This document contains no calculations or measurements, only machine-learned estimates of what each named method would give. Some random noise has been added.

Entry for Ge at a site normally held by Zr next to Cl substituting for O in ZrO2 (P21/c): ML-HSE06 neutral-pair binding energy (positive when the pair is more stable than its separate neutral parts) = 1.4 eV.
Here the defect-pair binding energy (all species neutral, positive for attraction) for the nearest-neighbour pair of Si substituting for O and substitutional Zn on the Ti site in anatase TiO2 is given by ML-HSE06 as about 2.3 eV.
Turning to a defect pair in monolayer MoS2 with C on the S sublattice next to one H atom in place of a host S atom, the ML-HSE06 pair binding strength (energy by which the neutral pair lies below its separate neutral constituents) amounts to 1.0 eV.
The binding energy (separated minus paired, all defects neutral) for the Ge-on-C substitution and Hf on a host lattice site on neighbouring sites in diamond, according to ML-HSE06, is -1.07 eV.
The ML-HSE06 result for the binding energy (drop in energy from two distant neutral defects to one neutral pair) of the Nb_Mo substitutional defect and an added Cl atom on top of the layer side by side in monolayer MoS2 is 1.0 eV.
Going by ML-HSE06, the neutral binding energy (referenced to the two isolated neutral defects, positive if pairing is favoured) for the 1NN complex of one Mg atom in place of a host Mo atom with a vacancy left by a missing S atom in monolayer MoS2 should be 2.44 eV.
Property: binding energy (separated minus paired, all defects neutral); system: one Zr atom adsorbed on the sheet and Bi at a site normally held by Te in adjacent positions in the monolayer MoTe2 lattice; ML-HSE06 value: 1.4 eV.
